Estimates, from a fitted model

For each compound: ML-estimated elastic constant C44 [GPa]; ML-estimated bulk modulus [gigapascals]; ML-estimated Young modulus [GPa]; ML-estimated highest optical phonon frequency [cm⁻¹]
Ca0.9Sr0.1O = 77 111 180 438
Co3CsBr7 = 4.10 13.8 19 258
Ti2As = 78 138 190 352
Mo5SiAs2 (I4/mcm) = 106 232 280 428
BiNaCs2Br6 = 8.2 16.5 22 179
TiCu2O4 = 52 110 140 770
NbSi = 114 196 300 459
Be2SiSe4 = 43.6 65 80 565
Y0.3O0.7 (P6_3/mmc) = 69 154 170 881
rubidium silver bismuth chloride (Rb2AgBiCl6) = 7.9 26.8 23 276
FeB3 (Pm-3m) = 178 234 400 953
Ga1.53In0.47O3 = 59 168 190 756
TiLi2Pt3 = 69 157 150 417
YbHo3 = 25.0 25.7 38 131
MoNbMn = 77 213 240 315
AuCu4GdNd = 27.9 92 90 218